Estimates, from a fitted model

Columns: ML-estimated lattice constant a [Å]; ML-estimated Debye temperature Θ_D [kelvin]; ML-estimated volume modulus [GPa]; ML-estimated formation enthalpy [eV/atom]; ML-estimated mean atomic volume [Å³ per atom]
Na$_4$CdP$_2$ (R$\bar{3}$m, no. 166), 5.008 270 26.2 -0.45 26.6
Ba$_{0.8}$Gd$_{0.2}$FeO$_{2.8}$ (Pm$\bar{3}$m, no. 221), 4.142 440 141 -2.48 12.93
HNbNiO$_4$ (P4$_3$22, no. 95), 5.879 500 127 -2.06 10.24
AlNi$_{0.53}$Cu$_{0.47}$ (Pm$\bar{3}$m, no. 221), 3.830 460 138 -0.48 12.57
NiN6 (P6/mmm), 6.225 330 24.1 0.60 13.04
Sm$_3$GaNiO$_7$ (P6$_3$, no. 173), 8.00 420 157 -3.06 12.76
Na$_3$Au (Fm$\bar{3}$m, no. 225), 7.41 170 21.7 -0.17 26.0
LaFe$_4$Ge$_{12}$ (Im$\bar{3}$, no. 204), 7.61 390 115 -0.21 16.34
Zn$_3$Cu$_9$Sn$_2$P$_7$ (P$\bar{6}$, no. 174), 8.40 290 94 -0.20 15.70
YbGa$_4$Au$_2$ (P4/ncc, no. 130), 7.78 220 95 -0.46 18.56
Eu2Pt6Co3 (R-3c), 5.527 230 153 -0.54 16.90
Co$_{1.6}$Sc$_{1.4}$SbO$_6$ (R3, no. 146), 6.006 540 174 -2.36 11.25
DyFeMn (Fd$\bar{3}$m, no. 227), 6.92 260 83 -0.10 17.62
Ni$_2$Mn$_{1.95}$In$_{0.05}$ (P4/mmm, no. 123), 2.857 420 136 -0.19 12.58
Sc$_6$Bi$_2$Ru (P$\bar{6}$2m, no. 189), 8.12 250 74 -0.66 22.5
LiZr$_4$TiCu$_3$ (P$\bar{4}$3m, no. 215), 6.70 270 98 -0.13 17.71
SnZn3O (Pm-3m), 4.311 200 70 -0.43 16.15
Mn$_3$AgC (Pm$\bar{3}$m, no. 221), 3.953 390 121 -0.03 12.85
Lu$_4$Ru$_7$Bi$_6$ (Im$\bar{3}$m, no. 229), 7.41 200 119 -0.35 20.2
Hf$_3$YC$_2$ (P6$_3$/mmc, no. 194), 3.378 370 142 -0.79 17.09
K$_4$NCl (R$\bar{3}$m, no. 166), 4.869 220 18.6 -0.78 30.1
CoMnRhTe (Fm$\bar{3}$m, no. 225), 5.881 260 141 -0.32 15.27
InPt (Pm$\bar{3}$m, no. 221), 3.303 210 158 -0.56 17.21
VGaO$_4$ (P3$_1$21, no. 152), 5.364 360 40.0 -2.29 13.74